Estimates from a network trained on simulations for possibly hypothetical materials:

We ran an ML model of the study of adsorption in HSE06 (starting from r²SCAN's structures) on the (112) surface plane of La₂CuP₆Pd₇ (space group P4/mmm) and found that its adsorption energy of H2O by HSE06 is -0.62 eV.